Surrogate-model predictions

We ran ML-HSE06 on Si on O's site next to Y on Hf's site in monoclinic HfO2 (P21/c) and found that its binding energy E_b (energy cost of separating the pair) for Fermi level at the host's own trapped hole's level is 1.17 eV.
When a complex of a phosphorus substitutional on silicon and a palladium substitutional on silicon (P_{Si}–Pd_{Si}) in 4H-silicon carbide (#186) is calculated with estimated HSE06, the binding energy E_b (energy cost of separating the pair) for neutral defects is 2.52 eV.
We ran estimated HSE06 on a complex of a barium substitutional on aluminum and a germanium substitutional on aluminum (Ba_{Al}–Ge_{Al}) in alpha-alumina (#167) (remark: shallow levels aren't counted) and found that its (+/0) thermodynamic transition level above the valence band edge is 1.23 eV.
When a complex of a germanium substitutional on gallium and a molybdenum substitutional on gallium (Ge_{Ga}–Mo_{Ga}) in hexagonal gallium nitride is calculated with surrogate HSE06, the binding energy E_b (energy cost of separating the pair) for Ge_{Ga}• + Mo_{Ga}× ⇌ (Ge_{Ga}–Mo_{Ga})• is 0.06 eV.